Reminder to self: ML-estimated electron affinity χ of Sr6Li5HgS2N5 = 1.55 electron volts.

entry: Si0.412Se0.618O | ML-estimated χ | 3.04 electron volts